Surrogate-model predictions

tetragonal PtS(110)/tetragonal CsAgO(100); ML-predicted r²SCAN+rVV10; work of separation 0.86 J/m^2
Pnma MoGe2(101) on P63/mmc AuSn(10-11); ML-predicted r²SCAN+rVV10; work of separation 1.89 J/m^2
Na(110)/OsB2(210) stack; ML-predicted r²SCAN+rVV10 (remark: this method has passed no lab check, and failed one on pairs that react); work of separation 1.77 J/m^2
fcc Pb(100)/cubic CsAu(110); ML-predicted r²SCAN+rVV10 (remark: this method failed a lab check: work of separation); work of separation 0.67 J/m^2